{"compound": "monoclinic YNbO4(010)/monoclinic Ta2O5(100) heterostructure", "method": "ML-r²SCAN+rVV10 with HSE06 band edges", "barrier height for holes going from the film to the substrate [eV]": -0.42}
{"compound": "Al8In4Sn3S24", "space_group": "P2_12_12, orthorhombic", "system": "T = 300 K", "method": "ML-r²SCAN", "lattice thermal conductivity without isotope scattering [W/mK]": 2.48}
{"compound": "RbSeF5", "space_group": "Pnma, orthorhombic", "method": "ML-r²SCAN", "formation energy [eV/atom]": -2.28}
{"compound": "NiNbO4", "space_group": "I4_1md, tetragonal", "method": "ML-r²SCAN+U and HSE06", "static dielectric constant": 43.6}
{"compound": "Mg4Pt7Sn6", "space_group": "Im-3m, cubic", "method": "ML-r²SCAN", "compression modulus [GPa]": 123}
{"compound": "Li4CuNi3(AsO4)4", "space_group": "Pm", "method": "ML-r²SCAN+U", "remark": "without LO-TO splitting", "highest Γ-point phonon frequency [cm^-1]": 882}
{"compound": "GaAs/Al0.6875In0.3125P heterojunction, coherently strained to (001)-oriented GaP", "method": "ML-HSE06 with spin–orbit coupling", "remark": "this method failed a lab check", "barrier height for holes going from the first layer to the second layer [eV]": 0.95}
{"compound": "Cs3Sb", "space_group": "C222, orthorhombic", "method": "ML-r²SCAN", "predicted bandgap [eV]": 0.70}
{"compound": "Ca3P2Se2S6", "space_group": "R3, rhombohedral", "method": "ML-r²SCAN", "compression modulus [GPa]": 27.7}
{"compound": "amorphous Si43B38Y19 oxide", "method": "ML-r²SCAN+rVV10", "remark": "a learned potential made the glass", "mass density (ρ) [g/cm³]": 2.82}
{"compound": "Ni9Ge", "space_group": "P4/m", "system": "(121) surface", "method": "ML-r²SCAN", "work function Φ [eV]": 4.89}
{"compound": "monolayer phosphorene on VSe2", "method": "ML-r²SCAN+rVV10 with HSE06 band edges", "remark": "this method failed a lab check", "electron injection barrier [eV]": 1.17}